Estimated by a model fitted to DFT

When cubic Cu3Au(100) on a hexagonal Ta2AlC(0001) substrate is calculated with ML-estimated r2SCAN+rVV10, the work of separation is 4.85 J/m².
We ran ML-estimated r2SCAN+rVV10 on I4/mmm NbPd3(001) on Im-3m Li(100) and found that its work of separation is 2.37 J/m².